Surrogate-model predictions

Interstitial Al atoms, q = +1 in rutile TiO2 was studied in ML-r2SCAN, where its migration enthalpy equals 1.31 eV. Y migration by the vacancy mechanism in Sc2O3 (Ia-3) (bixbyite, on Sc's site, paired with a vacancy of Sc, charge -3) was studied in ML-predicted r2SCAN, where its energy barrier for diffusion (excluding formation) equals 2.77 eV. The Mo interstitial with charge +2 in wurtzite ZnO was studied in estimated r2SCAN, where its diffusion barrier equals 1.23 eV. The 0 state of P_i in 4H-SiC was studied in ML-predicted HSE06, where its migration enthalpy equals 1.54 eV. Within estimated r2SCAN, mobile interstitial P with charge +3 in HfSiO4 (I41/amd) (zircon-type) is found to have a migration barrier of 2.04 eV. Within ML-estimated r2SCAN, migration of interstitial N in Al2O3 (R-3c) (corundum, charge -1) is found to have a kinetic barrier to long-range diffusion of 1.84 eV. The Sn_Ga-V_Ga pair in the 0 charge state in zinc-blende GaSb was studied in estimated r2SCAN, where its migration energy equals 1.68 eV. Within ML-predicted r2SCAN, migration of interstitial Ge in LiTaO3 (R3c) (rhombohedral, charge +2) is found to have a migration barrier of 1.37 eV.